Estimates, from a fitted model

Columns: ML-estimated volume per atom [Å³]; ML-estimated highest phonon frequency [cm⁻¹]; ML-estimated melting point [kelvin]
K9HgRu6Cl29: 25.9 355 661
CuYP2S6: 21.4 592 1113
LiPRh (P-6m2, hexagonal): 13.71 471 1349
K25Bi3O18 (P-3, trigonal): 20.6 442 1038
SrAlPt: 22.5 289 1563
ZnTlPd: 17.94 184 831
ScAsO: 15.39 531 1681
Tl2Hg2PtCl8: 27.2 330 567